Estimated by a model fitted to DFT

{"formula": "CuZn(110) on LaPO4(001) (monazite structure)", "xc": "surrogate r2SCAN+rVV10", "remark": "this method failed a lab check: a work of adhesion's change between two substrates", "interfacial work of separation [J m-2]": 0.63}
{"formula": "Pt(110)/Co₂FeAl(110) stack", "xc": "surrogate r2SCAN+rVV10", "interfacial work of separation [J m-2]": 4.85}
{"formula": "Pd₂B(010)/TiRe(100) stack", "xc": "surrogate r2SCAN+rVV10", "interfacial work of separation [J m-2]": 4.46}
{"formula": "P63/mmc Sm(0001) on Pm-3m TmIn3(111)", "xc": "surrogate r2SCAN+rVV10", "interfacial work of separation [J m-2]": 2.21}
{"formula": "TaB₂(101̄1)/YF₃(010) stack", "xc": "surrogate r2SCAN+rVV10", "remark": "this method failed a lab check: work of separation", "interfacial work of separation [J m-2]": 0.61}
{"formula": "Nb₃B₄(001)/FeRh(110) stack", "xc": "surrogate r2SCAN+rVV10", "interfacial work of separation [J m-2]": 3.9}
{"formula": "TaP(001)/RhSi(111) stack", "xc": "surrogate r2SCAN+rVV10", "interfacial work of separation [J m-2]": 4.84}
{"formula": "FePt(100)/Co₂Si(100) stack", "xc": "surrogate r2SCAN+rVV10", "interfacial work of separation [J m-2]": 5.14}
{"formula": "ScPd₃(110)/bcc W(111) stack", "xc": "surrogate r2SCAN+rVV10", "interfacial work of separation [J m-2]": 4.71}
{"formula": "P6/mmm YCu5(10-10) on Cmcm ScGe(001)", "xc": "surrogate r2SCAN+rVV10", "interfacial work of separation [J m-2]": 2.43}
{"formula": "Hf(101̄0)/SrIn₂P₂(0001) stack", "xc": "surrogate r2SCAN+rVV10", "remark": "this method failed a lab check: work of separation", "interfacial work of separation [J m-2]": 2.68}
{"formula": "Cu(110)/WC(112̄0) stack", "xc": "surrogate r2SCAN+rVV10", "interfacial work of separation [J m-2]": 3.44}